ML-HSE06+SOC gives the junction between Al0.75Ga0.25N and In0.3125Al0.6875N, coherently strained to (10−10)-oriented ZnO (remark: this method failed a lab check) a VBO (first layer − the second layer) of -0.26 eV.